(111) tetragonal Ge2MnTi2 surface (P4/mbm)
functional: ML-DFT-r2SCAN
specific surface energy: 1.6 J m-2